Crystal & Symmetry & Case & Theory & Remark & Result \\
\hline
bilayer TaIrS4 & - & - & ML-r2SCAN+rVV10 & this method failed a lab check & separation energy per unit area 0.336 J/m^2 \\
amorphous S33Sb7Sn7Te53 & - & - & ML-r2SCAN+rVV10 & a learned potential made the glass & ρ 4.93 g cm⁻³ \\
GeIrTe & P2$_1$, #4 & substitutional Sn on the Te site, defect formation energy minimized over growth conditions & ML-r2SCAN with HSE06 band edges & further charges may be stable & formation energy with the Fermi level at midgap 0.99 eV \\
CuAg$_2$PS$_4$ & Pnna, #52 & temperature: 300 K & ML-DFT-r2SCAN & - & phonon thermal conductivity of the isotopically pure crystal 0.49 W/(m K) \\
Sr$_2$AgGe$_3$ (strontium silver germanide) & Fmmm, #69 & neutral Ge vacancy, Ge-rich conditions & ML-DFT-r2SCAN & - & energy of formation 1.84 eV \\
Ca$_4$Mg$_2$Hg$_3$N$_6$ (calcium magnesium mercury nitride) & I4/mmm, #139 & - & ML-DFT-r2SCAN & - & average linear thermal expansivity at T = 300 K 14.3 ppm/°C \\
YGaO$_3$ (yttrium gallium oxide) & P6$_3$cm, #185 & (10$\bar{1}$0) facet, from the bulk band edges & ML-DFT-HSE06 & - & IP 6.52 eV \\
RbYbAt3 & Pnma & - & ML-r2SCAN and r2SCAN+rVV10 & - & static dielectric constant 8.0 \\
Ac6LaNi3Os2 & Pma2 & - & ML-DFT-r2SCAN & - & bulk resistivity at room temperature 88 micro-ohm cm \\
LiTiNbSe$_5$ (lithium titanium niobium selenide) & I4/m, #87 & - & ML-DFT-r2SCAN & without LO-TO splitting & top zone-centre optical mode 355 cm⁻¹ \\
W$_{12}$H$_{11}$IN$_2$S & Cc, #9 & - & ML-DFT-HSE06 & - & estimated band gap 1.34 eV \\
TiNb$_3$CoSe$_8$ (titanium niobium cobalt selenide) & I4mm, #107 & (001) facet & ML-r2SCAN+rVV10 & - & vacuum work function 5.02 eV \\
TiH$_2$/AlGaN$_2$ (0001) interface & - & - & ML-r2SCAN with HSE06 band edges & this method failed a lab check & n-type Schottky barrier height 1.52 eV \\
a-LaAlPbON (33.1 at.% La, 7.4 at.% Al, 5.5 at.% Pb, 29.7 at.% O and 24.3 at.% N) & - & - & ML-r2SCAN+rVV10 & a learned potential made the glass & Young's modulus (Y) 72 GPa \\
tetragonal Si$_3$Ge (110) [diamond structure (100)]/cubic KBr (100) & - & - & ML-r2SCAN+rVV10 & this method failed a lab check & work of separation per unit area 0.30 J/m^2 \\
Pt$_7$PdZn$_6$Te (platinum palladium zinc telluride) & P4mm, #99 & (111) facet & ML-RPBE & - & DFT-RPBE adsorption energy E$_{ads}$ of H -0.35 eV \\